Surrogate-model predictions

crystal & space group & system & method & remark & result \\
\hline
c-In2O3 & - & S-Sn pair (S_{O}–Sn_{In}) & surrogate DFT-HSE06 & - & binding energy Eb (energy released on pairing) for S_{O}[4+] + Sn_{In}[1+] -> (S_{O}-Sn_{In})[5+] -1.43 eV \\
zinc-blende BAs & - & V_{B}-mediated Sr_{B} diffusion, charge state +2 & ML-estimated DFT-r2SCAN & - & migration barrier 3.72 eV \\
monoclinic HfO2 & - & Se-Na pair (Se_{O}–Na_{i}) & surrogate DFT-HSE06 & shallow levels aren't counted & transition level ε(3+/1+) measured from the VBM 1.66 eV \\
hexagonal La2O3 & P-3m1 & Mg on La's site next to interstitial H & ML-predicted DFT-HSE06 & - & binding energy Eb (energy released on pairing) for neutral defects 4.82 eV \\
α-Al2O3 & R-3c & Br on O's site next to Sn on Al's site & estimated DFT-HSE06 & - & binding energy Eb (energy released on pairing) for Br_{O}[1−] + Sn_{Al}[1−] -> (Br_{O}-Sn_{Al})[2−] 0.89 eV \\
ZB GaAs & - & Fe-Li pair (Fe_{Ga}–Li_{Ga}) & estimated DFT-HSE06 & - & binding energy Eb (energy released on pairing) for Fe_{Ga}[0] + Li_{Ga}[1−] -> (Fe_{Ga}-Li_{Ga})[1−] 0.22 eV \\
α-quartz SiO2 & - & interstitial Zr diffusion, charge state +4 & surrogate DFT-HSE06 & - & migration barrier 1.04 eV \\
wurtzite GaN & - & V_{Ga}-mediated Re_{Ga} diffusion, charge state +1 & surrogate DFT-r2SCAN & - & migration barrier 3.09 eV \\